Estimates from a network trained on simulations for possibly hypothetical materials (not calculations):

the Mg-In-Al compound MgIn2Al3 (space group Cmmm) was studied in ML-DFT (r2SCAN), where its cohesive energy equals 2.8 eV per atom.
Within ML-r2SCAN+rVV10, Sn6H16BrN (space group P21) is found to have a cohesive energy of 2.7 eV per atom.
Within ML-DFT (r2SCAN), CoNiCuSi2 (cobalt nickel copper silicide) (space group Immm) is found to have a cohesive energy of 4.8 eV per atom.
Within ML-DFT (r2SCAN), the Zr-Pd-Ag compound Zr3Pd3Ag4 (space group I-43d) is found to have a cohesive energy of 4.4 eV per atom.
TaMnCuS5 (tantalum manganese copper sulfide) (space group C2/m) was studied in ML-DFT (r2SCAN), where its cohesive energy equals 4.5 eV per atom.
Within ML-r2SCAN+rVV10, CuFe2GeSi2O4F12 (space group C2/m) is found to have a cohesive energy of 4.9 eV per atom.
LiNiRuSi (lithium nickel ruthenium silicide) (space group F-43m) was studied in ML-DFT (r2SCAN), where its cohesive energy equals 4.8 eV per atom.
Within ML-r2SCAN+rVV10, Sr2MnC2 (strontium manganese carbide) (space group Pnma) is found to have a cohesive energy of 4.7 eV per atom.
Within ML-DFT (r2SCAN), CaAlAg6Pd6Au4 (space group P21) is found to have a cohesive energy of 3.7 eV per atom.
Within ML-r2SCAN+rVV10, Hf3Ga3BiCO10 (space group P3) is found to have a cohesive energy of 6.4 eV per atom.
Within ML-DFT (r2SCAN), Ba3Sr2Al2GaAg8 (space group P21/c) is found to have a cohesive energy of 2.9 eV per atom.
thallium(I) hexafluorophosphate (space group R-3m) was studied in ML-DFT (r2SCAN), where its cohesive energy equals 4.1 eV per atom.
Within ML-DFT (r2SCAN), La3GdO4Cl4 (space group C2/c) is found to have a cohesive energy of 6.2 eV per atom.
the Sr-Au-Al compound Sr2Au2Al (space group Immm) was studied in ML-DFT (r2SCAN), where its cohesive energy equals 3.5 eV per atom.
Within ML-r2SCAN+rVV10, C7H8N2OS2 (space group P-1) is found to have a cohesive energy of 4.7 eV per atom.
La3Se2Al7 (space group Cmmm) was studied in ML-DFT (r2SCAN), where its cohesive energy equals 4.3 eV per atom.